# Predictions of a model fitted to DFT for real and hypothetical materials (not calculations)

[ML-r2SCAN with HSE06's shift] a-Ge34Sb16Se42Te8 (remark: a learned potential made the glass; this method failed a lab check): predicted optical gap E_opt from Tauc extrapolation = 0.76 eV